Values estimated by a neural network for known or invented materials (not calculations)

At the ML-r2SCAN+rVV10 level, the TaRuS4 bilayer (remark: this method failed a lab check) shows an ideal work of separation of 0.364 J/m^2.
At the ML-r2SCAN+rVV10 level, the ZnI2 bilayer (remark: this method failed a lab check) shows an ideal work of separation of 0.189 J/m^2.